Approximate values from a learned model for known or invented materials

1. C2OTa3 (space group P63/mmc, no. 194): ML-r2SCAN meta-GGA atomization energy per atom with SOC 7.65 eV per atom
2. Fe10Ir3Mg2Y3Zn6 (space group C2, no. 5): ML-r2SCAN meta-GGA atomization energy per atom with SOC 3.93 eV per atom
3. Cu7Ga4Mg7Sr6Zn4 (space group Pmn21, no. 31): ML-r2SCAN meta-GGA atomization energy per atom with SOC 2.59 eV per atom
4. Cs4Na6S3Se8Si3 (space group C2/c, no. 15): ML-r2SCAN meta-GGA atomization energy per atom with SOC 3.37 eV per atom